At the ML-r2SCAN level, the (001) surface of Y2Ta5AgS9 in Cmcm shows a work function Φ of 3.42 eV.
At the ML-r2SCAN level, a (210)-oriented IrZr surface in No. 62 shows a work function Φ of 4.09 eV.
At the ML-r2SCAN level, the (110) surface of Ag8Zn in I4/mmm shows a work function Φ of 4.27 eV.
According to ML-r2SCAN, a (001)-oriented MnAlMg surface in No. 62 has a work function Φ of 3.79 eV.